Machine-learning estimates for known or invented materials (not simulated directly).

Calculations on Ho7Pt3 (P63mc) with ML-DFT-r2SCAN yield a Drude plasma energy ħΩ_p of 1.73 eV. With ML-DFT-r2SCAN, we obtain for a (101)-oriented surface of orthorhombic SrNi<sub>2</sub> (Imma, No. 74) a work function of 2.32 eV. Calculations on the junction between β-Ga<sub>2</sub>O<sub>3</sub> and β-Al<sub>x</sub>Sc<sub>1−x</sub>GaO<sub>3</sub> (x = 0.5) on a (001) β-Ga<sub>2</sub>O<sub>3</sub> substrate with an ML model of a dielectric-dependent hybrid + spin-orbit coupling (remark: this method failed a lab check) yield a barrier height for holes going from β-Ga<sub>2</sub>O<sub>3</sub> to β-Al<sub>0.5</sub>Sc<sub>0.5</sub>GaO<sub>3</sub> of -0.03 eV. With ML-DFT-HSE06, we obtain for a Zr-on-Sc substitution in monoclinic BaSc<sub>2</sub>Si<sub>3</sub>O<sub>10</sub> (P2<sub>1</sub>/m, No. 11) (remark: further charges may be stable) a charge-state transition level (+/0) referenced to the VBM of 5.57 eV. With ML-DFT-r2SCAN, we obtain for the (0001) surface of CaGa2Bi2O7 (R32) (from the bulk band edges) an ionization potential of 4.98 eV. With ML-DFT-r2SCAN, we obtain for tetragonal Zn<sub>5</sub>Rh<sub>4</sub>Au (P4/mmm, No. 123) a predicted bandgap of 0.00 eV. Calculations on trigonal CaZn<sub>2</sub>P<sub>2</sub>(0001) with an orthorhombic Ag<sub>2</sub>SeO<sub>4</sub>(001) overlayer with ML-r2SCAN+rVV10 (remark: this method failed a lab check) yield a work of separation of 1.03 J/m^2. Calculations on hexagonal LaCuP (P6<sub>3</sub>/mmc, No. 194) with ML-DFT-r2SCAN (remark: without LO-TO splitting) yield an ω<sub>max</sub>(Γ) of 272 cm⁻¹.